A fitted model's guesses for real and hypothetical materials (not calculations):

| crystal | method | remark | electron barrier height [eV] |
|---|---|---|---|
| TiW (110) [bcc (110)]/Li₂Te (111) | ML-r2SCAN+rVV10 with HSE06 band edges | this method failed a lab check | 0.59 |
| Fm-3m Th(100) on F-43m AlP(100) | ML-r2SCAN+rVV10 with HSE06 band edges | this method failed a lab check | 0.61 |
| P63/mmc Lu(10-10) on P-4m2 InGaSb2(112) [zincblende (110)] | ML-r2SCAN+rVV10 with HSE06 band edges | this method failed a lab check | -0.05 |
| tetragonal MoO₂ (100)/BaAu₂O₄ (110) | ML-r2SCAN+rVV10 with HSE06 band edges | this method failed a lab check | 1.41 |
| V (110)/SrCO₃ (101) | ML-r2SCAN+rVV10 with HSE06 band edges | this method failed a lab check | 1.55 |
| NbAs (103)/ferroelectric orthorhombic ZrO₂ (110) | ML-r2SCAN+rVV10 with HSE06 band edges | this method failed a lab check | 1.88 |
| Sn (110)/PrScO₃ (100) | ML-r2SCAN+rVV10 with HSE06 band edges | this method failed a lab check; 4f levels left out | 2.43 |
| Ag (110)/Mg₃P₂ (110) | ML-r2SCAN+rVV10 with HSE06 band edges | this method failed a lab check | 0.64 |
| Pd (110)/Cu₂ZnSiTe₄ (001) | ML-r2SCAN+rVV10 with HSE06 band edges | this method failed a lab check | 0.55 |
| Pt₂Te₃ (0001)/ferroelectric orthorhombic ZrO₂ (110) | ML-r2SCAN+rVV10 with HSE06 band edges | this method failed a lab check | 3.07 |
| Zr₃O (0001)/La₂O₂Se (011̄1) | ML-r2SCAN+rVV10 with HSE06 band edges | this method failed a lab check | 0.60 |
| Mg (0001)/hexagonal CuAlO₂ (101̄0) | ML-r2SCAN+rVV10 with HSE06 band edges | this method failed a lab check | 1.14 |
| Ca (100)/SrWO₄ (001) | ML-r2SCAN+rVV10 with HSE06 band edges | this method failed a lab check | 0.54 |
| P63/mmc Ti(10-10) on I41/amd NbBO4(110) | ML-r2SCAN+rVV10 with HSE06 band edges | this method failed a lab check | 0.48 |
| TmMg (110)/LaSF (101), lattice match 3 | ML-r2SCAN+rVV10 with HSE06 band edges | this method failed a lab check; 4f levels left out | -0.31 |
| Tl (0001)/BaF₂ (111) | ML-r2SCAN+rVV10 with HSE06 band edges | this method failed a lab check | 2.95 |